an ML model of a learned potential predicts that amorphous Se oxynitride with 23% N has a density ρ of 3.78 g/cm3.
an ML model of a learned potential gives a-Ge–Te (25 at.% Ge and 75 at.% Te) a density ρ of 5.33 g/cm3.
an ML model of a learned potential predicts that amorphous Sb46Al38Y16 oxynitride with 22% N has a density ρ of 4.61 g/cm3.
an ML model of a learned potential predicts that a-Ga0.06Ge0.2As0.38Te0.27S0.09 has a density ρ of 4.85 g/cm3.
an ML model of a learned potential gives amorphous Ge84Hf16 oxynitride with 37% N a density ρ of 4.55 g/cm3.
an ML model of a learned potential gives amorphous Si17Ga3Te80 a density ρ of 4.96 g/cm3.
an ML model of a learned potential gives amorphous Si61Ta28La11 oxide a density ρ of 4.07 g/cm3.
an ML model of a learned potential predicts that a-SiSrOxNy (Si:Sr = 60:40, O:N = 68:32) has a density ρ of 3.50 g/cm3.
an ML model of a learned potential predicts that a-Ga0.11Si0.15As0.15Se0.37S0.22 has a density ρ of 3.38 g/cm3.
an ML model of a learned potential gives a-SiTaOxNy (Si:Ta = 80:20, O:N = 62:38) a density ρ of 3.80 g/cm3.
an ML model of a learned potential gives a-Ga0.24As0.35Te0.41 a density ρ of 5.09 g/cm3.
an ML model of a learned potential gives amorphous Se53Ta34Sc13 oxide a density ρ of 4.80 g/cm3.
an ML model of a learned potential gives a-Ga0.25As0.28Sb0.42Te0.05 a density ρ of 5.46 g/cm3.
an ML model of a learned potential gives a-SrTaOxNy (Sr:Ta = 68:32, O:N = 83:17) a density ρ of 5.25 g/cm3.
an ML model of a learned potential predicts that amorphous Ta45Mg41Ge14 oxide has a density ρ of 5.61 g/cm3.
an ML model of a learned potential gives amorphous Se80Ta20 oxynitride with 23% N a density ρ of 4.59 g/cm3.